Learned estimates of DFT results for real and hypothetical materials.

ML-DFT (r2SCAN) predicts that Pb2(SiO3)F2 (Pbcn) has an effective mass of electrons of 0.67 m_0.

an ML model of a dielectric-dependent hybrid + spin-orbit coupling gives YGa0.75Sc0.25O3/LaAl0.75Ga0.25O3 on YGa0.75Sc0.25O3(001) (remark: this method failed a lab check) a valence band offset E_v(YGa0.75Sc0.25O3) − E_v(LaAl0.75Ga0.25O3) of -0.16 eV.

ML-r²SCAN+D3 predicts that amorphous Si21Ga14Se65 (remark: a learned potential made the glass) has a formation energy E_f of -0.44 eV/atom.

ML-DFT (r2SCAN) predicts that the amorphous SiO2/HfO2 interface modified by a layer of zinc oxide (remark: a learned potential made the glass; this method failed a lab check; the HfO2 is largely crystalline) has a change in threshold voltage of -0.343 V.

ML-r²SCAN, averaged at 300 K, over all directions predicts that Rb7Sb3H12Os2O25 (P-1) has an average hole effective mass of 28.5 m_0.

ML-r²SCAN+rVV10 predicts that strontium orthosilicate(1 0 1) surface (Pnma) has an ionization potential (IP) of 4.19 eV.

ML-DFT (r2SCAN) predicts that SrHf2O5 (strontium hafnium oxide) (P-3) has an estimated bandgap energy of 4.53 eV.

ML-DFT (r2SCAN) predicts that the Fe-Ni-Au compound Fe15Ni40Au (P1) has an estimated bandgap energy of 0.00 eV.

ML-r²SCAN, quasi-harmonic to first order gives the Hf-Zr-Nb-Al compound Hf3ZrNb2Al2 (Pmmm) a r²SCAN orientation-averaged coefficient of linear thermal expansion at 300 K of 7.3 ×10⁻⁶ K⁻¹.

ML-r²SCAN+rVV10 predicts that Cd5OS4 (Cmc21) has a static relative permittivity of 9.6.

ML-hybrid DFT (HSE06) gives C24H28I2N4Pd (Cm) an estimated bandgap energy of 3.24 eV.

ML-DFT (r2SCAN) gives YAg2SnS4 (yttrium silver tin sulfide) (I-4m2) a bulk elastic modulus of 73 GPa.

ML-DFT (PBEsol) predicts that a (1 0 3) slab of Zr-Cu-Ni compound Zr2CuNi3 (P4/mmm) has a surface energy γ of 1.80 J/m2.

ML-DFT (r2SCAN) predicts that largely disordered PtSr deposited on Al2O3 (remark: a learned potential made the glass) has a rigid work of separation of 2.82 J/m2.

ML-DFT (r2SCAN) predicts that the (110) surface of MgGa4SiAs6 (I-42d) has an ionization potential (IP) of 5.30 eV.

ML-r²SCAN with HSE06's shift predicts that non-crystalline boron hafnium oxide (B0.79Hf0.21O1.605) (remark: a learned potential made the glass; this method failed a lab check) has an estimated Tauc optical gap of 6.50 eV.

ML-DFT (r2SCAN) gives the La-Th-Ru compound LaThRu2 (I-4m2) a modulus of elasticity in shear of 22.4 GPa.

ML-r²SCAN+rVV10 with HSE06 band edges gives Sb(0001) on Ti-ended CaTiO3(010) (orthorhombic perovskite structure) a φ_Bn of 1.04 eV.

ML-DFT (r2SCAN) gives the Si(111)–NiSb interface, with segregated As a specific interface energy γ_i of 0.39 J/m2.

ML-DFT (r2SCAN) gives Na7Gd14TlBi2O16 (P1) a bulk resistivity at room temperature of 80 μΩ cm.

ML-DFT (r2SCAN) gives Zn3Y deposited on SiO2 (remark: a learned potential made the glass) a rigid work of separation of 1.48 J/m2.

ML-HSE06 + spin-orbit coupling predicts that the interface of InAlAs (6.25% In) with In0.1875Al0.8125As0.375Sb0.625 on Al0.1875Ga0.8125As(001) (remark: this method failed a lab check) has a valence band offset E_v(In0.0625Al0.9375As) − E_v(In0.1875Al0.8125As0.375Sb0.625) of -1.05 eV.

ML-r²SCAN+U gives CeRh(BO3)2 (P-1) an effective mass of electrons of 5.6 m_0.

ML-HSE06 + spin-orbit coupling gives Al0.9375Ga0.0625P/InAs0.375P0.625 on GaP(001) (remark: this method failed a lab check) a conduction band offset E_c(InAs0.375P0.625) − E_c(Al0.9375Ga0.0625P) of -0.17 eV.